Values estimated by a neural network for known or invented materials (not first-principles results)

At the ML-HSE level, RaMgCl4 (space group I41/a) shows an estimated band gap of 6.5 eV. According to ML-HSE, Ca₂Si₄SeS₁₁ (space group I-4m2) has an estimated band gap of 2.9 eV. According to ML-HSE, Sr₃GaN₃ (space group Pnma) has an estimated band gap of 1.9 eV. According to ML-HSE, BiZnF₆ (space group Fm-3m) has an estimated band gap of 0.0 eV. According to ML-HSE, LiK2F6 (space group C2/c) has an estimated band gap of 3.0 eV. At the ML-HSE level, BaAl₇Cd₃Bi₃Te₁₀ (space group P2₁2₁2₁) shows an estimated band gap of 1.7 eV. According to ML-HSE, Cs₂(PO₂)(PO₃) (space group Iba2) has an estimated band gap of 6.0 eV. At the ML-HSE level, La4ThTe8Pd2 (space group P-3) shows an estimated band gap of 1.3 eV.